Estimated by a model fitted to DFT

Compound	Symmetry	System	Functional	Remark	Result
4H-silicon carbide	-	defect pair of a vanadium atom occupying a Si lattice site and a Ga atom occupying a Si lattice site	ML-predicted hybrid DFT (HSE06)	shallow levels aren't counted	transition level above valence band (0/-1) 1.57 eV
h-BN	P63/mmc	Sb on B's site next to Si on B's site	estimated hybrid DFT (HSE06)	shallow levels aren't counted	transition level above valence band (+3/+2) 1.32 eV
monoclinic gallium oxide	-	defect pair of an interstitial N atom and a Mo atom occupying a Ga lattice site	estimated hybrid DFT (HSE06)	shallow levels aren't counted	transition level above valence band (0/-1) 3.79 eV
α-Al2O3	R-3c	vacancy of Al next to interstitial O	ML-predicted hybrid DFT (HSE06)	shallow levels aren't counted	transition level above valence band (+1/0) 1.24 eV
wurtzite zinc oxide	P63mc	defect pair of a Cl atom occupying an O lattice site and an As atom occupying an O lattice site	ML-predicted hybrid DFT (HSE06)	shallow levels aren't counted	transition level above valence band (+1/0) 1.26 eV
HfZrO4	Pc	Be on Hf's site next to Mg on Hf's site, an ordered alloy	ML-estimated hybrid DFT (HSE06)	shallow levels aren't counted	transition level above valence band (+1/0) 0.69 eV
wurtzite aluminum nitride	P63mc	defect pair of a Sn atom occupying an Al lattice site and a Nb atom occupying an Al lattice site	ML-hybrid DFT (HSE06)	shallow levels aren't counted	transition level above valence band (-1/-2) 5.48 eV
monoclinic hafnium oxide	-	defect pair of a Ta atom occupying a Hf lattice site and a Nb atom occupying a Hf lattice site	surrogate hybrid DFT (HSE06)	shallow levels aren't counted	transition level above valence band (+1/0) 4.25 eV